Surrogate-model predictions

Compound & Functional & Remark & W_sep [J m-2] \\
\hline
R-3m Ba3As2O8(0001) grown on Pnnm OsSb2(010) & ML-r2SCAN+rVV10 & - & 0.33 \\
Pmmn Ag3Sn(100) grown on P63/mmc Ti(10-11) & ML-r2SCAN+rVV10 & - & 3.22 \\
Fm-3m AcH2(111) grown on P63/mmc Ti2GaN(0001) & ML-r2SCAN+rVV10 & - & 2.29 \\
Pm-3n Nb3Sn(100) grown on F-43m GaN(110) & ML-r2SCAN+rVV10 & this method failed a lab check: work of separation & 2.62 \\
Pnnm CuSe2(010) grown on Pbam Ru5Si3(010) & ML-r2SCAN+rVV10 & - & 2.23 \\
Pm-3m HoHg(110) grown on I-42d CuBSe2(103) & ML-r2SCAN+rVV10 & this method failed a lab check: work of separation & 1.98 \\
Pmmn Cu3Ge(001) on R-3m Pt3Te4(0001) & ML-r2SCAN+rVV10 & - & 1.08 \\
P-3m1 Hf2N2S(0001) grown on P63/mmc InSe(0001) & ML-r2SCAN+rVV10 & - & 0.26 \\
Ga(010)/LaScO3(001) (orthorhombic perovskite structure) interface & ML-r2SCAN+rVV10 & this method failed a lab check: a work of adhesion's change between two substrates & 1.11 \\
RuAl(110)/N-terminated Ti3AlN(111) (antiperovskite structure) interface & ML-r2SCAN+rVV10 & this method has passed no lab check, and failed one on pairs that react & 3.77 \\
Pm-3m Cu3Au(111) grown on P63/mmc Na3Sb(0001) & ML-r2SCAN+rVV10 & this method failed a lab check: work of separation & 0.9 \\
Fm-3m Au(110) grown on I4/mmm TiGa3(101) & ML-r2SCAN+rVV10 & - & 2.8 \\
I4/mmm NbGa3(101) on P21212 Pd7Se4(010) & ML-r2SCAN+rVV10 & - & 2.87 \\
I4/mcm Co2B(110) on P63/mmc SrIn2P2(0001) & ML-r2SCAN+rVV10 & this method failed a lab check: work of separation & 3.55 \\
Cmcm V2B3(010) on P-3m1 La2O2Se(0001) & ML-r2SCAN+rVV10 & this method failed a lab check: work of separation & 1.76 \\
Fm-3m Cu(100) on Im-3m Nb(110) & ML-r2SCAN+rVV10 & - & 3.67 \\
Pm-3m MgPd(100) grown on P42/mnm CoF2(110) & ML-r2SCAN+rVV10 & this method failed a lab check: work of separation & 1.63 \\
Fm-3m Co2MnSi(211) on Fd-3m SrPd2(100) & ML-r2SCAN+rVV10 & - & 2.77 \\
P6/mmm LaCu2(10-11) grown on Pnma LaAsTe(001) & ML-r2SCAN+rVV10 & this method failed a lab check: work of separation & 1.41 \\
Pm-3m RuAl(110) grown on Fm-3m HoTe(100) & ML-r2SCAN+rVV10 & - & 2.17 \\
V(110)/SnO2(110) (rutile structure) interface & ML-r2SCAN+rVV10 & this method failed a lab check: a work of adhesion's change between two substrates & 4.6 \\
Fm-3m HfC(100) grown on P21/c LaTaO4(100) & ML-r2SCAN+rVV10 & this method failed a lab check: work of separation & 0.91 \\
C2/m Ni3Sn4(20-1) grown on Fm-3m Pb(111) & ML-r2SCAN+rVV10 & - & 1.61 \\
Fm-3m TbTe(100) grown on Fm-3m ZrC(100) & ML-r2SCAN+rVV10 & - & 1.04 \\